These calculated values have been blurred a little, so none is exact.

Note on a (10-13) grain boundary in ruthenium with sulfur occupying interstice 1 and replacing the host atom at the spacious site: segregation energy per defect with approximate r²SCAN (VASP, on a learned potential's structure, coarse mesh) is about -1.5 eV.
According to approximate r²SCAN, the segregation energy (from the interior of AlN) for As incorporated on the N sublattice at the AlN-on-GaN(0001) interface (0.71·10¹⁴ at./cm²) equals about -1.41 eV.
Turning to the Cl_C-P_C associate in 4H-silicon carbide, the approximate HSE06 transition level above valence band (+2/+1) amounts to 2.65 eV.
For a vertical HfSeS/ZrSSe heterostructure of monolayers, we find the approximate r²SCAN+rVV10 with HSE06 band edges electron barrier from the lower sheet into the upper to be about 0.34 eV.
The approximate HSE06 data give the binding energy (positive if they attract) (between neutral defects) for the B_N-O_N associate in hexagonal boron nitride as about 2.85 eV.
[approximate PBE0] The binding energy (positive if they attract) (F_O(+1) + S_O(0) → F_O–S_O(+1)) for F on O's site next to S on O's site in β-Ga2O3 (C2/m) is about 0.02 eV.
